Estimated by a model fitted to DFT

{"formula": "bixbyite Sc₂O₃", "case": "migration of the bismuth interstitial, singly positive", "xc": "ML-predicted r2SCAN", "migration barrier [eV]": 1.51}
{"formula": "zinc blende SiGe", "case": "vacancy-nitrogen pair (V_{Ge}–Nᵢ), an ordered alloy", "xc": "surrogate HSE06", "remark": "shallow levels aren't counted", "(0/+) defect level above the top of the valence band [eV]": 0.11}
{"formula": "CuAu-type GaInAs₂", "case": "boron-magnesium pair (BGa–MgIn), an ordered alloy", "xc": "ML-predicted HSE06", "Eb for neutral defects (positive means attraction) [eV]": 0}
{"formula": "GaN", "case": "scandium at the gallium position complexed with vanadium at an interstitial site", "xc": "ML-estimated HSE06", "remark": "shallow levels aren't counted", "(0/+) defect level above the top of the valence band [eV]": 2.85}
{"formula": "ZrHfO₄", "sg": "Pc", "case": "oxygen-oxygen pair (O_{Zr}–Oᵢ), an ordered alloy", "xc": "surrogate HSE06", "Eb for neutral defects (positive means attraction) [eV]": 1.28}
{"formula": "quartz-type GeO₂", "case": "sodium-manganese pair (Na_{Ge}–Mnᵢ)", "xc": "ML-HSE06", "Eb for Na_{Ge}⁰ + Mnᵢ²⁺ → (Na_{Ge}-Mnᵢ)²⁺ (positive means attraction) [eV]": 2.35}
{"formula": "4H-SiC", "case": "beryllium-nitrogen pair (Be_{Si}–Nᵢ)", "xc": "ML-HSE06", "remark": "shallow levels aren't counted", "(-/0) defect level below the bottom of the conduction band [eV]": 1.73}
{"formula": "Ag", "case": "migration of the Cr_{Ag}–V_{Ag} pair", "xc": "ML-r2SCAN", "migration barrier [eV]": 0.57}
{"formula": "ceria (CeO₂)", "case": "molybdenum-chlorine pair (Mo_{Ce}–Clᵢ)", "xc": "ML-HSE06", "Eb for Mo_{Ce}⁰ + Clᵢ⁻ → (Mo_{Ce}-Clᵢ)⁻ (positive means attraction) [eV]": 0.91}
{"formula": "Si", "case": "boron-gallium pair (BSi–GaSi)", "xc": "ML-predicted HSE06", "Eb for neutral defects (positive means attraction) [eV]": 0.2}
{"formula": "sapphire (Al₂O₃)", "case": "germanium-niobium pair (GeAl–NbAl)", "xc": "surrogate HSE06", "remark": "shallow levels aren't counted", "(2-/-) defect level above the top of the valence band [eV]": 7.2}
{"formula": "β-Ga₂O₃", "case": "migration of the boron interstitial, singly positive", "xc": "ML-predicted r2SCAN", "migration barrier [eV]": 1.22}
{"formula": "AlN", "case": "calcium-nitrogen pair (Ca_{Al}–Nᵢ)", "xc": "surrogate HSE06", "remark": "shallow levels aren't counted", "(0/+) defect level above the top of the valence band [eV]": 1.22}
{"formula": "ZnO", "case": "calcium-zinc pair (CaZn–ZnO)", "xc": "ML-estimated HSE06", "Eb for Ca_{Zn}⁰ + Zn_{O}⁰ → (Ca_{Zn}-Zn_{O})⁰ (positive means attraction) [eV]": 0.05}
{"formula": "YF3", "sg": "Pnma", "case": "Sn migration by the interstitial mechanism, orthorhombic, charge +4", "xc": "surrogate HSE06", "migration barrier [eV]": 2.14}
{"formula": "ZnTe", "case": "bromine-titanium pair (BrTe–TiZn)", "xc": "estimated HSE06", "remark": "shallow levels aren't counted", "(0/+) defect level above the top of the valence band [eV]": 1.8}
{"formula": "rock salt TiC", "case": "migration of the Cd_{C}–V_{C} pair", "xc": "ML-r2SCAN", "migration barrier [eV]": 5.04}
{"formula": "zinc blende ZnS", "case": "migration of the platinum interstitial, doubly positive", "xc": "ML-estimated r2SCAN", "migration barrier [eV]": 0.97}
{"formula": "WS2", "sg": "P63/mmc", "case": "Si migration by the interstitial mechanism, bulk 2H, charge -2", "xc": "ML-r2SCAN", "migration barrier [eV]": 1.16}
{"formula": "InP", "sg": "F-43m", "case": "S migration by the interstitial mechanism, zinc-blende, charge +2", "xc": "ML-r2SCAN", "migration barrier [eV]": 1.29}
{"formula": "zircon-type ZrSiO₄", "case": "yttrium-cobalt pair (Y_{Zr}–Coᵢ)", "xc": "ML-HSE06", "Eb for Fermi energy at mid-gap (positive means attraction) [eV]": 0.62}
{"formula": "cubic diamond (C)", "case": "tin-nitrogen pair (Sn_{C}–Nᵢ)", "xc": "ML-estimated HSE06", "Eb for Sn_{C}⁰ + Nᵢ⁰ → (Sn_{C}-Nᵢ)⁰ (positive means attraction) [eV]": 0.49}
{"formula": "zircon-type HfSiO₄", "case": "barium-sodium pair (Ba_{Hf}–Naᵢ)", "xc": "estimated HSE06", "Eb for Fermi energy at mid-gap (positive means attraction) [eV]": 1.14}
{"formula": "InGaZnO4", "sg": "P2/m", "case": "Al on Ga's site next to Li on Ga's site, an ordered alloy", "xc": "estimated HSE06", "Eb for Fermi energy at mid-gap (positive means attraction) [eV]": 0.04}
{"formula": "baddeleyite-type HfO₂", "case": "manganese-lithium pair (Mn_{Hf}–Liᵢ)", "xc": "estimated HSE06", "remark": "shallow levels aren't counted", "(-/0) defect level above the top of the valence band [eV]": 2.49}
{"formula": "beta-Si₃N₄", "case": "beryllium-carbon pair (BeSi–CN)", "xc": "ML-estimated HSE06", "Eb for Be_{Si}²⁻ + C_{N}⁻ → (Be_{Si}-C_{N})³⁻ (positive means attraction) [eV]": -1.99}
{"formula": "α-quartz SiO2", "sg": "P3221", "case": "Ga on Si's site next to Sn on Si's site", "xc": "ML-predicted HSE06", "Eb for neutral defects (positive means attraction) [eV]": 0.15}
{"formula": "monoclinic ZrO₂", "case": "barium-silicon pair (BaZr–SiZr)", "xc": "surrogate HSE06", "remark": "shallow levels aren't counted", "(2-/0) defect level above the top of the valence band [eV]": 1.89}
{"formula": "MgO", "case": "beryllium-copper pair (Be_{Mg}–Cuᵢ)", "xc": "ML-HSE06", "remark": "shallow levels aren't counted", "(2+/3+) defect level above the top of the valence band [eV]": 0.22}
{"formula": "tetragonal SnO", "case": "migration of the arsenic interstitial, singly positive", "xc": "surrogate r2SCAN", "migration barrier [eV]": 0.81}
{"formula": "zinc-blende GaAs", "sg": "F-43m", "case": "Na on Ga's site next to interstitial Fe", "xc": "estimated HSE06", "remark": "shallow levels aren't counted", "(-/0) defect level above the top of the valence band [eV]": 0.25}
{"formula": "bixbyite In₂O₃", "case": "carbon-iron pair (Cᵢ–Feᵢ)", "xc": "surrogate HSE06", "remark": "shallow levels aren't counted", "(2+/4+) defect level above the top of the valence band [eV]": 1.47}